Estimates for ideal, clean interfaces

estimated r2SCAN+rVV10 gives InSb(111)A grown on GaPO4(0001) a work of separation of 1.48 J/m².